Calculated results with some random noise added

At the approximate HSE level, Ge_Al-V_Al in alpha-Al2O3 (space group R-3c, rhombohedral) (remark: Ge_Al–v_Al can rearrange into a lower defect; v_Al can rearrange into a lower defect) shows a binding energy of the complex for Ge_Al^• + V_Al′′ → (Ge_Al–V_Al)′ (positive = bound) of 1.21 eV.